CaCuFe9Ru6 (No. 166) by ML-DFT (r2SCAN) -> interband imaginary permittivity ε″ at 1 eV 44.9
NbFe2Au (P4/mmm) by ML-DFT (r2SCAN) -> interband imaginary permittivity ε″ at 1 eV 36.0
Mg3Sn2Y2 (No. 12) by ML-DFT (r2SCAN) -> interband imaginary permittivity ε″ at 1 eV 24.8
NaWO3 (Pm-3m) by ML-r2SCAN+U -> interband imaginary permittivity ε″ at 1 eV 0.77